β-Ga1.25Al0.75O3–β-Ga1.5In0.5O3 heterointerface, coherently strained to (−201)-oriented β-Ga2O3 by an ML model of a dielectric-dependent hybrid + SOC (remark: this method failed a lab check) -> band offset CBM(β-In0.5Ga1.5O3) − CBM(β-Al0.75Ga1.25O3) -0.77 eV
β-In0.5Ga1.5O3/β-Al1.5In0.25Ga0.25O3 on β-Al0.75In0.5Ga0.75O3(010) by an ML model of a dielectric-dependent hybrid + SOC (remark: this method failed a lab check) -> band offset CBM(β-Al1.5In0.25Ga0.25O3) − CBM(β-In0.5Ga1.5O3) 1.35 eV
β-Al0.5In0.25Ga1.25O3–β-Ga0.5Al1.5O3 heterointerface, coherently strained to (−201)-oriented β-Ga2O3 by an ML model of a dielectric-dependent hybrid + SOC (remark: this method failed a lab check) -> band offset CBM(β-Al1.5Ga0.5O3) − CBM(β-Al0.5In0.25Ga1.25O3) 0.92 eV
PbZrO3–Ag0.5Na0.5SbO3 heterointerface, coherently strained to (001)-oriented BaTiO3 by an ML model of a dielectric-dependent hybrid + SOC (remark: this method failed a lab check) -> band offset CBM(Na0.5Ag0.5SbO3) − CBM(PbZrO3) -2.15 eV
SrSnO3/La0.5Bi0.5In0.5Y0.5O3 on SrSnO3(001) by an ML model of a dielectric-dependent hybrid + SOC (remark: this method failed a lab check) -> band offset CBM(La0.5Bi0.5In0.5Y0.5O3) − CBM(SrSnO3) 1.31 eV
β-Ga1.5Al0.5O3–β-Al0.25In0.25Ga1.5O3 heterointerface, coherently strained to (010)-oriented β-Ga2O3 by an ML model of a dielectric-dependent hybrid + SOC (remark: this method failed a lab check) -> band offset CBM(β-Al0.25In0.25Ga1.5O3) − CBM(β-Al0.5Ga1.5O3) -0.48 eV
β-Al1.25In0.25Ga0.5O3–β-AlGa0.5In0.5O3 heterointerface, coherently strained to (001)-oriented β-In2O3 by an ML model of a dielectric-dependent hybrid + SOC (remark: this method failed a lab check) -> band offset CBM(β-AlIn0.5Ga0.5O3) − CBM(β-Al1.25In0.25Ga0.5O3) -0.34 eV
Ba0.5Pb0.5TiO3/BaZr0.5Sn0.5O3 on GdScO3(001) by an ML model of a dielectric-dependent hybrid + SOC (remark: this method failed a lab check) -> band offset CBM(BaZr0.5Sn0.5O3) − CBM(Ba0.5Pb0.5TiO3) 2.82 eV
NaSbO3–Bi0.5Y0.5ScO3 heterointerface, coherently strained to (001)-oriented SrTiO3 by an ML model of a dielectric-dependent hybrid + SOC (remark: this method failed a lab check) -> band offset CBM(Y0.5Bi0.5ScO3) − CBM(NaSbO3) 2.59 eV
YScO3/PbTiO3 on SrTiO3(001) by an ML model of a dielectric-dependent hybrid + SOC (remark: this method failed a lab check) -> band offset CBM(PbTiO3) − CBM(YScO3) -3.29 eV
LaGaO3–Pb0.5Sr0.5ZrO3 heterointerface, coherently strained to (001)-oriented Ba0.5Pb0.5Hf0.25Sn0.75O3 by an ML model of a dielectric-dependent hybrid + SOC (remark: this method failed a lab check) -> band offset CBM(Sr0.5Pb0.5ZrO3) − CBM(LaGaO3) -0.11 eV
SrSnO3/Ca0.5Pb0.5Sn0.25Ti0.75O3 on YAl0.5Lu0.5O3(001) by an ML model of a dielectric-dependent hybrid + SOC (remark: this method failed a lab check) -> band offset CBM(Ca0.5Pb0.5Sn0.25Ti0.75O3) − CBM(SrSnO3) -0.25 eV
NaSbO3–Sr0.5Ba0.5TiO3 heterointerface, coherently strained to (001)-oriented SrZr0.25Hf0.75O3 by an ML model of a dielectric-dependent hybrid + SOC (remark: this method failed a lab check) -> band offset CBM(Ba0.5Sr0.5TiO3) − CBM(NaSbO3) 1.30 eV
β-AlGa0.75In0.25O3–β-In0.5Al1.5O3 heterointerface, coherently strained to (001)-oriented β-Fe2O3 by an ML model of a dielectric-dependent hybrid + SOC (remark: this method failed a lab check) -> band offset CBM(β-Al1.5In0.5O3) − CBM(β-AlIn0.25Ga0.75O3) 0.27 eV
β-Ga1.5In0.5O3–β-In0.5Al0.5GaO3 heterointerface, coherently strained to (001)-oriented β-Ga2O3 by an ML model of a dielectric-dependent hybrid + SOC (remark: this method failed a lab check) -> band offset CBM(β-Al0.5In0.5GaO3) − CBM(β-In0.5Ga1.5O3) 0.30 eV
CaHfO3–BaZrO3 heterointerface, coherently strained to (001)-oriented K0.5Ag0.5TaO3 by an ML model of a dielectric-dependent hybrid + SOC (remark: this method failed a lab check) -> band offset CBM(BaZrO3) − CBM(CaHfO3) -1.44 eV